These calculated values have been blurred a little, so none is exact

When the Ca_Ga-Zn_Ga complex in β-Ga2O3 is calculated with approximate HSE06, the energy lowering upon pairing, Ca_Ga(0) + Zn_Ga(0) → Ca_Ga–Zn_Ga(0) is 0.35 eV.
When the first-neighbour pair formed by C occupying one Si site and Fe at an interstitial site in diamond cubic Si in Fd-3m is calculated with approximate HSE06, the Fermi-level-dependent binding energy at mid-gap is 0.33 eV.
When the 1NN complex of a single B atom replacing Si with substitutional Mg on the Si site in α-quartz SiO2 is calculated with approximate HSE06 (remark: the host may rearrange around B_Si–Mg_Si(+2)), the energy of the +2/0 transition below the conduction band bottom is 7.82 eV.
We ran approximate HSE06 on substitutional Cd on the Ga site next to the C_N substitutional defect in wurtzite GaN and found that its ε(+2/-1) − E_V is 1.11 eV.
We ran approximate HSE06 on a B_Si substitution next to an extra, interstitial H atom in 3C-SiC in F-43m and found that its neutral binding energy is 3.7 eV.
When Mg on Al's site next to a vacancy of Al in alpha-Al2O3 in R-3c is calculated with approximate HSE06 (remark: Mg_Al–v_Al(-4) may not be converged; Mg_Al–v_Al can rearrange into a lower defect), the transition level for -3/-4 relative to the VBM is 2.48 eV.
We ran approximate r2SCAN on the Si interstitial in the +4 charge state in ZrO2 (tetragonal) (remark: The lowest form's or the saddle's largest moves, in the smaller cell and then in HSE06, add up to over 0.8 Å, so HSE06's value is less sure) and found that its activation energy for migration (in all three dimensions) is 2.21 eV.
We ran approximate HSE06 on a V_Hf vacancy beside Zr substituting for Hf in baddeleyite-type HfO2 (remark: the host may rearrange around Zr_Hf–v_Hf(0); the host may rearrange around v_Hf(0)) and found that its pair binding energy (Zr_Hf(0) + v_Hf(0) → Zr_Hf–v_Hf(0)) is 0.13 eV.